Machine-learning estimates, not calculations

According to ML-predicted r2SCAN+rVV10, La(001) in contact with OsB<sub>2</sub>(210) (ruthenium diboride structure) (remark: this method has passed no lab check, and failed one on pairs that react) has a work of separation W<sub>sep</sub> of 3.2 J/m².
At the ML-predicted r2SCAN+rVV10 level, the Pm-3m ZrRu(111)/Pm-3m PdCu<sub>3</sub>(111) interface shows a work of separation W<sub>sep</sub> of 3.8 J/m².
At the ML-predicted r2SCAN+rVV10 level, the P2<sub>1</sub>3 CoSi(111)/P6<sub>3</sub>/mmc NbSe<sub>2</sub>(0001) interface shows a work of separation W<sub>sep</sub> of 2.3 J/m².
According to ML-predicted r2SCAN+rVV10, the P6<sub>3</sub>/mmc Zr(10-10)/P2<sub>1</sub>3 FeSi(100) interface (remark: this method failed a lab check: work of separation) has a work of separation W<sub>sep</sub> of 4.5 J/m².
According to ML-predicted r2SCAN+rVV10, the Pnma Pt<sub>2</sub>Ge<sub>3</sub>(001)/P-3m1 Pr<sub>2</sub>O<sub>2</sub>Se(0001) interface (remark: this method failed a lab check: work of separation) has a work of separation W<sub>sep</sub> of 1 J/m².
At the ML-predicted r2SCAN+rVV10 level, the P2<sub>1</sub>/c Ba<sub>2</sub>TiO<sub>4</sub>(001)/Fm-3m NaCl(100) interface shows a work of separation W<sub>sep</sub> of 0.6 J/m².
According to ML-predicted r2SCAN+rVV10, Pd(111) on RuO2(101) (rutile structure) (remark: this method has passed no lab check, and failed one on pairs that react) has a work of separation W<sub>sep</sub> of 2.1 J/m².
According to ML-predicted r2SCAN+rVV10, the Pm-3m ThTe(111)/Cmcm CaAg(010) interface has a work of separation W<sub>sep</sub> of 1.2 J/m².
At the ML-predicted r2SCAN+rVV10 level, the P-3m1 Ni<sub>2</sub>In<sub>3</sub>(10-10)/Pm-3m YbHg(110) interface shows a work of separation W<sub>sep</sub> of 2.3 J/m².
According to ML-predicted r2SCAN+rVV10, Ba(110) in contact with LiYF<sub>4</sub>(101) (scheelite structure) (remark: this method failed a lab check: a work of adhesion's change between two substrates) has a work of separation W<sub>sep</sub> of 0.5 J/m².
At the ML-predicted r2SCAN+rVV10 level, the R-3m PdCoO<sub>2</sub>(01-12)/P4/mmm CuAu(001) interface shows a work of separation W<sub>sep</sub> of 2.4 J/m².
At the ML-predicted r2SCAN+rVV10 level, the Pnma ZrPtGe(001)/P2<sub>1</sub>/c HfO<sub>2</sub>(10-1) interface (remark: this method failed a lab check: work of separation) shows a work of separation W<sub>sep</sub> of 1.6 J/m².
According to ML-predicted r2SCAN+rVV10, the P6<sub>3</sub>/mmc C(0001)/I4/mcm Ta<sub>2</sub>B(101) interface has a work of separation W<sub>sep</sub> of 1.3 J/m².
According to ML-predicted r2SCAN+rVV10, the Fm-3m Co(111)/F-43m BeSe(100) interface (remark: this method failed a lab check: work of separation) has a work of separation W<sub>sep</sub> of 1.4 J/m².
According to ML-predicted r2SCAN+rVV10, the Pm-3m LaZn(110)/Fm-3m SrS(100) interface (remark: this method failed a lab check: work of separation) has a work of separation W<sub>sep</sub> of 0.8 J/m².
At the ML-predicted r2SCAN+rVV10 level, the Fm-3m Th(111)/P6<sub>3</sub>mc PbI<sub>2</sub>(0001) [4H polytype] interface (remark: this method failed a lab check: work of separation) shows a work of separation W<sub>sep</sub> of 0.8 J/m².
According to ML-predicted r2SCAN+rVV10, the Pm-3m PbTiO<sub>3</sub>(100)/Pnma CuSbS<sub>2</sub>(001) interface has a work of separation W<sub>sep</sub> of 0.6 J/m².
At the ML-predicted r2SCAN+rVV10 level, the Cmc2<sub>1</sub> Bi<sub>2</sub>GeO<sub>5</sub>(100)/P-4m2 Si<sub>3</sub>Ge(112) [diamond structure (110)] interface shows a work of separation W<sub>sep</sub> of 2.2 J/m².
At the ML-predicted r2SCAN+rVV10 level, the Pm-3m PdCu<sub>3</sub>(110)/Fd-3m Ag<sub>2</sub>MoO<sub>4</sub>(110) interface (remark: this method failed a lab check: work of separation) shows a work of separation W<sub>sep</sub> of 1.9 J/m².
According to ML-predicted r2SCAN+rVV10, the Fm-3m ZrO<sub>2</sub>(111)/Pnma GeS(100) interface has a work of separation W<sub>sep</sub> of 0.4 J/m².
At the ML-predicted r2SCAN+rVV10 level, the I-42m Zr<sub>3</sub>GeO<sub>8</sub>(001)/Fm-3m PrN(100) interface shows a work of separation W<sub>sep</sub> of 1.8 J/m².
At the ML-predicted r2SCAN+rVV10 level, the Pnma BaCl<sub>2</sub>(001)/Fm-3m KH(100) interface shows a work of separation W<sub>sep</sub> of 0.4 J/m².
According to ML-predicted r2SCAN+rVV10, Fm-3m TiN(100) on Pm-3m YMg(110) has a work of separation W<sub>sep</sub> of 1.8 J/m².
At the ML-predicted r2SCAN+rVV10 level, P-3m1 SiTe2(0001) on Fm-3m PbS(111) (remark: this method failed a lab check: work of separation) shows a work of separation W<sub>sep</sub> of 0.2 J/m².